Approximate values from a learned model for real and hypothetical materials (not simulated directly):

formula & symmetry & functional & result \\
\hline
RhTa$_{6}$Ag & Amm2, #38 & ML-r2SCAN & rms Fermi velocity 3.99 ×10⁵ m/s \\
NbAl$_{3}$Y$_{3}$Te$_{8}$ & P321, #150 & ML-r²SCAN+rVV10 & formation energy with spin-orbit coupling -0.98 eV/atom \\